Machine-learning estimates, not calculations

| crystal | symmetry | case | theory | remark | result |
|---|---|---|---|---|---|
| crystalline InGaZnO4, with Ga and Zn ordered in rows | - | complex of Al replacing an In atom and K at a Ga site | surrogate HSE06 | shallow levels aren't counted | ε(0/-1) measured down from the conduction band edge 1.79 eV |
| ZnTe | - | interstitial H atoms in the +1 charge state, zinc-blende | ML-predicted r2SCAN | - | hopping barrier for long-range diffusion 0.51 eV |
| zinc-blende ZnS | - | W_int [0] | ML-predicted r2SCAN | - | migration barrier 1.16 eV |
| 2H-WS2 | - | Li_W-P_W complex | surrogate HSE06 | shallow levels aren't counted | transition level below conduction band (-2/-3) 0.34 eV |
| o-HfO2 | Pca21 | single Na interstitial as a nearest neighbour of Mo at a site normally held by Hf | estimated HSE06 | shallow levels aren't counted | transition level above valence band (-4/-5) 5.78 eV |
| wurtzite BeO | - | P occupying one Be site paired with a single Mo atom replacing Be at nearest-neighbour distance | estimated HSE06 | shallow levels aren't counted | transition level below conduction band (-3/-5) 0.47 eV |
| zinc-blende BAs | - | Hf occupying one B site in the first coordination shell of an interstitial C atom | estimated HSE06 | - | binding energy (positive if they attract) (between neutral defects) 0.5 eV |
| 4H-SiC | - | Cd_Si + V_Si complex in the +1 charge state | surrogate HSE06 | - | hopping barrier for long-range diffusion 4.87 eV |
| hexagonal GaN | - | 1NN complex of Ba occupying one Ga site with substitutional C on the N site | estimated HSE06 | shallow levels aren't counted | energy of the -1/-2 transition above the valence band top 2.51 eV |
| m-ZrO2 | - | complex of one O atom in an interstitial position and La at a site normally held by Zr at nearest-neighbour separation | estimated HSE06 | - | binding energy (positive if they attract) (La_Zr(-1) + O_i(0) → La_Zr–O_i(-1)) 0.49 eV |
| rock-salt MgO | - | single S atom replacing O paired with Mg at a site normally held by O at nearest-neighbour distance | ML-HSE06 | - | fixed-charge binding energy for Mg_O(+2) + S_O(0) → Mg_O–S_O(+2) 0.88 eV |
| Ga2O3 | C2/m | vanadium migration by the interstitial mechanism, β-phase, charge +5 | estimated r2SCAN | - | migration barrier 1.08 eV |
| hexagonal La2O3 | P-3m1 | Ti occupying one La site immediately neighbouring one Cl atom in an interstitial position | surrogate HSE06 | shallow levels aren't counted | -1/-2 level, VBM-referenced 4.53 eV |
| C-type Y2O3 | - | nearest-neighbor pair of Sr on the Y site and substitutional O on the Y sublattice | estimated HSE06 | - | binding energy (positive if they attract) (between neutral defects) 2.91 eV |
| α-quartz SiO2 | P3221 | Cu on Si's site next to N on O's site | ML-HSE06 | - | binding energy (positive if they attract) (Cu_Si(-1) + N_O(0) → Cu_Si–N_O(-1)) 2.36 eV |
| bixbyite In2O3 | Ia-3 | Ti_In-W_In pair | ML-predicted HSE06 | - | binding energy for Ti_In(+1) + W_In(+3) + e⁻ → Ti_In–W_In(+3) -0.51 eV |
| bulk hexagonal BN | - | Br on N's site next to S on N's site | estimated HSE06 | shallow levels aren't counted | +3/+1 thermodynamic level below the CBM 3.16 eV |
| wurtzite ZnO | - | nearest-neighbor pair of a Zn interstitial and C in place of one Zn atom | surrogate HSE06 | - | binding energy of the neutral pair 2.38 eV |
| anatase TiO2 | - | single Ca atom replacing Ti as a nearest neighbour of Mg on the Ti sublattice | ML-HSE06 | - | pair binding energy (Ca_Ti(-2) + Mg_Ti(-2) → Ca_Ti–Mg_Ti(-4)) -0.43 eV |
| zinc-blende ZnSe | F-43m | As_Zn-V_Se complex | ML-HSE06 | shallow levels aren't counted | thermodynamic +1/-1 level above the valence band 1.64 eV |
| zinc-blende GaAs | - | pair made of As-site Se and the vanadium interstitial | ML-estimated HSE06 | - | binding energy of the complex (neutral defects, energy cost of separating the pair) 0.36 eV |
| silicon | - | nearest-neighbor pair of interstitial copper and molybdenum substituting for silicon | surrogate HSE06 | - | energy released by the reaction Mo_Si(+2) + Cu_i(+1) → Mo_Si–Cu_i(+3) -0.48 eV |
| corundum (Al2O3) | - | As on Al's site next to Ti on Al's site | ML-estimated HSE06 | - | binding energy (positive if they attract) (Fermi level at the valence band's top) -0.76 eV |
| hafnon, HfSiO4 | - | Se occupying one O site paired with the Fe-on-Hf substitution at nearest-neighbour distance | ML-HSE06 | - | Fermi-level-dependent binding energy at mid-gap 0.9 eV |
| wurtzite AlN | - | Ge_Al-Co_i pair | surrogate HSE06 | - | reaction energy gain for Ge_Al(+1) + Co_i(0) → Ge_Al–Co_i(+1) 0.29 eV |
| SiGe, ordered as zinc blende (the real alloy is random) | - | nearest-neighbour pair of N on the Ge sublattice and Na at an interstitial site | estimated HSE06 | - | binding energy (positive if they attract) (N_Ge(0) + Na_i(+1) → N_Ge–Na_i(+1)) 0.3 eV |
| rhombohedral LaAlO3 | - | complex of Re in place of one La atom and an Al_i interstitial | ML-HSE06 | shallow levels aren't counted | +3/+2 level relative to the VBM 3.48 eV |
| HfZrO4 | Pc | one Cr atom in an interstitial position adjacent to substitutional Zn on the Hf site, an ordered alloy | ML-estimated HSE06 | shallow levels aren't counted | ε(+1/0) referenced to the valence band edge 2.68 eV |
| 2H-MoS2 | P63/mmc | Re substituting for Mo adjacent to one Cu atom in an interstitial position | ML-HSE06 | shallow levels aren't counted | transition level below conduction band (+1/0) 0.63 eV |
| Y3Al5O12 | Ia-3d | migration of interstitial Pd, garnet, charge +2 | ML-estimated r2SCAN | - | migration barrier 0.9 eV |
| β-Si3N4 | - | Ca on Si's site next to Sn on Si's site | estimated HSE06 | shallow levels aren't counted | +1/0 level relative to the VBM 0.31 eV |
| rutile SnO2 | - | Ti at a site normally held by Sn and a single H interstitial side by side | ML-HSE06 | shallow levels aren't counted | +2/+1 transition level relative to the CBM (downward) 2.8 eV |